Approximate values from a learned model for possibly hypothetical materials (not calculations).

amorphous Si47Sc42Ti11 oxynitride with 17% N by ML-r²SCAN (remark: a learned potential made the glass) => formation energy -2.89 eV/atom
a-Se-Sb (34 at.% Sb, balance Se) by ML-r2SCAN+D3 (remark: a learned potential made the glass) => formation energy -0.14 eV/atom
amorphous Se73Y20Ga7 oxynitride with 40% N by ML-r²SCAN (remark: a learned potential made the glass) => formation energy -1.42 eV/atom
amorphous As19Si4Ge3S74 by ML-r2SCAN+D3 (remark: a learned potential made the glass) => formation energy -0.09 eV/atom
amorphous Mg41As41Sn10Ti8 oxynitride with 40% N by ML-r²SCAN (remark: a learned potential made the glass) => formation energy -1.76 eV/atom
a-S-Ge-As (17 at.% Ge and 15 at.% As, balance S) by ML-r2SCAN+D3 (remark: a learned potential made the glass) => formation energy -0.16 eV/atom
a-Si-As-Te-Ga (22 at.% As, 13 at.% Te and 6 at.% Ga, balance Si) by ML-r2SCAN+D3 (remark: a learned potential made the glass) => formation energy -0.17 eV/atom
a-SiAlScON (22.5 at.% Si, 13.8 at.% Al, 3.2 at.% Sc, 40.5 at.% O and 20 at.% N) by ML-r²SCAN (remark: a learned potential made the glass) => formation energy -2.36 eV/atom
amorphous Ti49Si47Y4 oxide by ML-r²SCAN (remark: a learned potential made the glass) => formation energy -2.98 eV/atom
a-SiYMgON (28.2 at.% Si, 7 at.% Y, 3.9 at.% Mg, 40.8 at.% O and 20.1 at.% N) by ML-r²SCAN (remark: a learned potential made the glass) => formation energy -2.40 eV/atom
a-SiMgON (27.9 at.% Si, 12.6 at.% Mg, 41.7 at.% O and 17.9 at.% N) by ML-r²SCAN (remark: a learned potential made the glass) => formation energy -2.30 eV/atom
amorphous As75Mg25 oxynitride with 18% N by ML-r²SCAN (remark: a learned potential made the glass) => formation energy -1.82 eV/atom
a-TaGeSrON (19.7 at.% Ta, 9.5 at.% Ge, 7.3 at.% Sr, 39.4 at.% O and 24.1 at.% N) by ML-r²SCAN (remark: a learned potential made the glass) => formation energy -2.08 eV/atom
a-SiBaSrAlON (17.2 at.% Si, 12.1 at.% Ba, 7.3 at.% Sr, 6.5 at.% Al, 43.9 at.% O and 13.1 at.% N) by ML-r²SCAN (remark: a learned potential made the glass) => formation energy -2.66 eV/atom
a-Se-As-Ge-Si (24 at.% As, 9 at.% Ge and 5 at.% Si, balance Se) by ML-r2SCAN+D3 (remark: a learned potential made the glass) => formation energy -0.12 eV/atom
amorphous silicon scandium strontium oxide (Si₀.₅₇Sc₀.₃₁Sr₀.₁₂O₁.₇₂₅) by ML-r²SCAN (remark: a learned potential made the glass) => formation energy -3.21 eV/atom
a-S-Ge-Si (36 at.% Ge and 10 at.% Si, balance S) by ML-r2SCAN+D3 (remark: a learned potential made the glass) => formation energy -0.30 eV/atom
amorphous Al30Sr26Ta25Si19 oxide by ML-r²SCAN (remark: a learned potential made the glass) => formation energy -3.14 eV/atom
a-ScTaON (32.5 at.% Sc, 7.1 at.% Ta, 47.7 at.% O and 12.7 at.% N) by ML-r²SCAN (remark: a learned potential made the glass) => formation energy -2.89 eV/atom
amorphous Sb78Ta15Al7 oxynitride with 21% N by ML-r²SCAN (remark: a learned potential made the glass) => formation energy -1.67 eV/atom
a-Se-As-Ga-Te (37 at.% As, 11 at.% Ga and 9 at.% Te, balance Se) by ML-r2SCAN+D3 (remark: a learned potential made the glass) => formation energy -0.13 eV/atom
a-SiAlTiON (30.8 at.% Si, 3.7 at.% Al, 2.6 at.% Ti, 44 at.% O and 18.9 at.% N) by ML-r²SCAN (remark: a learned potential made the glass) => formation energy -2.30 eV/atom
amorphous Mg70La12Si12Y6 oxide by ML-r²SCAN (remark: a learned potential made the glass) => formation energy -3.02 eV/atom
a-Se-Ge-Sb-As (14 at.% Ge, 10 at.% Sb and 3 at.% As, balance Se) by ML-r2SCAN+D3 (remark: a learned potential made the glass) => formation energy -0.10 eV/atom
amorphous As53Sr47 oxide by ML-r²SCAN (remark: a learned potential made the glass) => formation energy -2.50 eV/atom
a-Te-Ge-Si (26 at.% Ge and 12 at.% Si, balance Te) by ML-r2SCAN+D3 (remark: a learned potential made the glass) => formation energy 0.05 eV/atom
a-Te-Se-Ge (14 at.% Se and 3 at.% Ge, balance Te) by ML-r2SCAN+D3 (remark: a learned potential made the glass) => formation energy 0.10 eV/atom
amorphous silicon aluminum oxide (Si₀.₈₅Al₀.₁₅O₁.₉₂₅) by ML-r²SCAN (remark: a learned potential made the glass) => formation energy -2.92 eV/atom
a-Se-Ga-Ge (12 at.% Ga and 7 at.% Ge, balance Se) by ML-r2SCAN+D3 (remark: a learned potential made the glass) => formation energy -0.16 eV/atom
amorphous As16S84 by ML-r2SCAN+D3 (remark: a learned potential made the glass) => formation energy 0.02 eV/atom
a-TeON (37.1 at.% Te, 40.3 at.% O and 22.6 at.% N) by ML-r²SCAN (remark: a learned potential made the glass) => formation energy -1.00 eV/atom
amorphous As77Al23 oxide by ML-r²SCAN (remark: a learned potential made the glass) => formation energy -2.13 eV/atom